Estimates, from a fitted model

ML-estimated average volume per atom [Å³]:
K<sub>4</sub>O<sub>11</sub>P<sub>2</sub>Zr<sub>2</sub>: 14.22
Br<sub>5</sub>H<sub>8</sub>NiRuS<sub>4</sub>: 17.54
Al<sub>2</sub>Ca<sub>5</sub>Zn<sub>6</sub>: 22.9
SrH8C4As2O10: 11.21
CaSe2: 25.4
C<sub>2</sub>Cl<sub>6</sub>CoO<sub>2</sub>Sb: 24.3
NdSi6As9: 22.0
RbGdCdTe3: 35.7
Cl<sub>4</sub>FeTl: 27.5
AlI<sub>7</sub>Zr: 40.7
Co<sub>4</sub>GaLu: 13.77
InLiO<sub>3</sub>Sr: 12.83
P2<sub>1</sub>/c KPS<sub>4</sub>Si: 24.9
HO<sub>8</sub>S<sub>2</sub>Sm: 12.10
S3H9I3Cl4O4: 18.40
ZrH5C5O3: 10.75
TeSeO: 21.5
AsS<sub>4</sub>Y: 23.3
Rb<sub>0.6</sub>Na<sub>2.4</sub>DyCl<sub>6</sub>: 27.1
Gd<sub>2</sub>Ir<sub>4</sub>O<sub>14</sub>S: 12.62
P4/mmm Cu<sub>4</sub>O<sub>3</sub>Tl: 14.44
Ca<sub>4</sub>Ga<sub>6</sub>O<sub>16</sub>S: 14.25
BaBr<sub>6</sub>Pd: 30.8
P2<sub>1</sub>/c C<sub>3</sub>ClF<sub>2</sub>: 14.56